Estimates from a network trained on simulations (not simulated directly)

Calculations on the (021) surface of TiZnGaAl (space group Pmmm) with ML-r²SCAN yield a work function Φ of 4.31 eV.
Calculations on the monoclinic Pb4O2SBr2(11-1) surface (space group #12) with ML-r²SCAN+rVV10 yield an E_surf of 0.33 J m-2.
With ML-HSE06, we obtain for N_O in monoclinic LiRbHPO3 (space group #5) (remark: further charges may be stable) a (0/-1) CTL above the VBM of 2.95 eV.
With ML-r²SCAN+U, we obtain for triclinic Mo2Cs3S8 (space group #1) a predicted electronic band gap of 0.86 eV.
With ML-r²SCAN, we obtain for amorphous La57Al33Si10 oxide (remark: a learned potential made the glass) a formation energy E_f of -3.44 eV/atom.
With ML-r²SCAN, we obtain for orthorhombic Al2GaBeGeN5 (space group #36) a CBM effective mass of 0.32 m₀.
Calculations on the orthorhombic Au2Zn3Fe3(041) surface (space group #63) with ML-r²SCAN yield a work function Φ of 4.43 eV.
Calculations on triclinic YRbI4 (space group #2) with ML-HSE06 yield a predicted electronic band gap of 3.74 eV.
With ML-r²SCAN, we obtain for the (001) surface of ZrNiSb (space group Pnma) an E_surf of 1.45 J m-2.
With ML-r²SCAN+rVV10, we obtain for Al3Zn6Sb2PSe6 (space group C2/m) a hole eff. mass of 0.44 m₀.
Calculations on tetragonal Rh4NiMn5 (space group #123) with ML-r²SCAN yield a predicted electronic band gap of 0.00 eV.
With ML-RPBE, we obtain for the tetragonal AlAgTi2(113) surface (space group #123) a S adsorption energy (RPBE) of -2.95 eV.
With ML-r²SCAN, we obtain for tetragonal Rh2MoCu4 (space group #84) a bulk elastic modulus of 203 GPa.
With ML-r²SCAN, we obtain for Ho in contact with β-Ga2O3(100) an interfacial energy σ of -6.92 J m-2.
Calculations on hexagonal InDy2Te (space group #194) with ML-r²SCAN yield an intraband plasma frequency of 3.09 eV.
With ML-r²SCAN with HSE06 band edges, we obtain for BeCu in contact with InP(100) (remark: this method failed a lab check) an n-type Schottky barrier of 0.33 eV.
With ML-r²SCAN+rVV10 with HSE06 band edges, we obtain for Sb(01-12)/1L-ZrSe2 (remark: this method failed a lab check) an n-type Schottky barrier of 0.23 eV.
Calculations on the 4H-SiC–GaScO3 interface with ML-r²SCAN with hybrid band edges (remark: a learned potential made the glass; this method failed a lab check) yield a band offset CBM(GaScO3) − CBM(4H-SiC) of 0.02 eV.
With ML-r²SCAN, we obtain for orthorhombic Ir5Ga3Ta2Ca4 (space group #62) a predicted electronic band gap of 0.00 eV.
Calculations on orthorhombic Sn6Ni6Ba (space group #71) with ML-r²SCAN yield an E_f of -0.18 eV/atom.
With ML-r²SCAN, we obtain for TaSn2 in contact with ZnSe(001) an interfacial energy σ of 0.71 J m-2.
With ML-r²SCAN, we obtain for tetragonal Ga2MgGeN4 (space group #121) a bulk elastic modulus of 180 GPa.
With ML-r²SCAN+rVV10, we obtain for Rb3N (space group P63/mmc) (remark: without LO-TO splitting) a highest-frequency Γ mode without LO–TO splitting of 327 cm⁻¹.
Calculations on the orthorhombic Hf4Ba2Cs2Te3Se8(001) surface (space group #57) with ML-r²SCAN+rVV10 yield an E_surf of 0.30 J m-2.
With ML-r²SCAN+rVV10, we obtain for PdSe3 (space group P-3m1) an E_f of -0.15 eV/atom.
With ML-r²SCAN with HSE06 band edges, we obtain for V on Ge's site in Sr2GeO4 (space group Fddd) (in the growth that favours it most) (remark: further charges may be stable) a midgap formation energy of -0.77 eV.
Calculations on SrS(100) (Fm-3m) covered by Ti5Si3(10-10) (P63/mcm), coincidence cell 2 with ML-r²SCAN+rVV10 with HSE06 band edges (remark: this method failed a lab check) yield an n-type Schottky barrier of 0.15 eV.
With ML-r²SCAN+rVV10, we obtain for monoclinic La12Te6CSeF4 (space group #8) a bulk elastic modulus of 66 GPa.
With ML-r²SCAN with HSE06 band edges, we obtain for Al_Zn in tetragonal Zn3MgSe4 (space group #121) (remark: further charges may be stable) a (+1/0) CTL above the VBM of 2.66 eV.
With ML-r²SCAN, we obtain for orthorhombic W24N47H (space group #51) an E_f of -0.31 eV/atom.
With ML-HSE06 with spin–orbit coupling, we obtain for In0.3125Ga0.6875As0.375Sb0.625/AlSb on InSb(110) (remark: this method failed a lab check) a band offset CBM(AlSb) − CBM(In0.3125Ga0.6875As0.375Sb0.625) of 1.28 eV.
With ML-r²SCAN+rVV10, we obtain for Rh(111) on TiN(001) (rock salt structure) (remark: this method failed a lab check) an interface separation energy of 3.08 J m-2.